At the ML-r2SCAN level, the (010) orthorhombic SrTi$_{2}$N$_{3}$ surface (Immm) shows a r²SCAN adsorption energy of H of -0.4 eV.

According to ML-RPBE, the (11-20) trigonal Ni$_{2}$Ga$_{2}$Ge surface (P-3m1) has an E$_{ads}$ of CO (RPBE) of -0.9 eV.